Property summary for Sb4Re3: ML-estimated shear modulus G, 87 GPa.
Property summary for GaLi7 (Fm-3m): ML-estimated shear modulus G, 8.0 GPa.